Neural-network predictions for real and hypothetical materials.

| Compound | Symmetry | System | Method | Result |
|---|---|---|---|---|
| Cr2FeRe7SiGe7 | P6/mmm | - | ML-r2SCAN | average volume per atom 14.9 Å3/atom |
| tetragonal Rb4Tc2OCl10 | I4/mmm | - | ML-r2SCAN+rVV10 | in-plane (ab) hole effective mass 6.4 m₀ |
| orthorhombic RhSn | Pnma | neutral Rh vacancy, under rhodium-rich conditions | ML-r2SCAN | change in total magnetization 0.00 μB |
| rhombohedral Mg9Ge5 | R32 | - | ML-r2SCAN shifted to the HSE06 gap | n∞ 4.97 |